These calculated values have been blurred a little, so none is exact.

Within approximate DFT-r2SCAN, the migration barrier (along [0 0 1]) for migration of the fluorine interstitial in trigonal GeO<sub>2</sub> (P3<sub>1</sub>21, no. 152, α-quartz, -1 charge state) comes to about 0.5 eV.
The value we adopt for the approximate DFT-r2SCAN lowest energy found relative to the nearest pair (charge -2, 3.89 Å apart) of magnesium substituting for silicon complexed with germanium substituting for silicon in beta-N<sub>4</sub>Si<sub>3</sub> (remark: Ge_Si–Mg_Si(-2) is lower with its parts further apart) is about 0.1 eV.
The approximate DFT-r2SCAN functional places the segregation energy (from the interior of Ge) for the Ge/Si(001) heterostructure with an interfacial Ge or Si atom replaced by Pb (1.69×10¹⁴ per cm²) at about -0.1 eV.
Based on approximate r2SCAN+rVV10 with HSE06 band edges, the conduction offset (film less substrate) for MgAs<sub>4</sub>(100) covered by rhombohedral BaTiO<sub>3</sub>(11-20) is estimated at about -0.80 eV.
Based on approximate DFT-HSE06, the transition level above valence band (+1/-2) for the yttrium vacancy complexed with zirconium substituting for yttrium in cubic O<sub>3</sub>Y<sub>2</sub> (Ia-3, no. 206) (remark: the host may rearrange around Zr_Y–v_Y(+1)) is estimated at about 1.64 eV.
Going by approximate DFT-HSE06, the partition energy (inside Al0.25Ga0.75As less inside GaAs) for Bi in place of As at the interface of Al0.25Ga0.75As on GaAs(001) (1.56×10¹⁴ per cm²) should be 0.05 eV.
The approximate r2SCAN (VASP, on a learned potential's structure, cutoff ev: 450, grain ang: 16, mesh ang: 48, relaxed ang: 10) segregation energy per defect for a Σ11(113) grain boundary in Ir with H in hole 1 is -0.54 eV.
Note that the approximate DFT-HSE06 binding energy (positive if they attract) (Mg_Si(-2) + v_N(0) → Mg_Si–v_N(-2)) for Mg on Si's site next to a vacancy of N in beta-Si3N4 (P63/m) is 1.64 eV.
The short answer is that the approximate DFT-r2SCAN partition energy (inside In0.5Al0.5As less inside In0.5Ga0.5As) for substitutional Fe on the Al, Ga or In site at the In<sub>0.5</sub>Al<sub>0.5</sub>As/In<sub>0.5</sub>Ga<sub>0.5</sub>As(001) heterointerface (1.44×10¹⁴ per cm²) is about 0.2 eV.
Based on approximate r2SCAN+rVV10 with HSE06 band edges, the electron barrier for the Rh(111)/X1 oxyorthosilicate-type La<sub>2</sub>SiO<sub>5</sub>(−101) interface is estimated at about 3.2 eV.
The entry for the zinc vacancy complexed with phosphorus substituting for tellurium in sphalerite TeZn (remark: P_Te–v_Zn can rearrange into a lower defect) records the approximate DFT-HSE06 binding energy (positive if they attract) (between neutral defects) as about 0.3 eV.
With exchange and correlation described by approximate r2SCAN+rVV10 with HSE06 band edges, the hole barrier from the lower sheet into the upper for 1L-GaS/1L-ZrS<sub>3</sub> (remark: this method failed a lab check: barrier for holes) is 0.5 eV.
With the approximate DFT-r2SCAN functional, the segregation energy per defect for a Mo Σ11(113) GB with one vacancy at the open site and one at the compressed site works out to -2.7 eV.
Here the transition level above valence band (+3/+2) for interstitial nitrogen complexed with aluminum substituting for gallium in wurtzite GaN is given by approximate DFT-r2SCAN as about -0.05 eV.
Evaluating the transition level above valence band (0/-1) for silicon substituting for zirconium complexed with gallium substituting for zirconium in m-O<sub>2</sub>Zr with approximate DFT-r2SCAN gives about 0.20 eV.
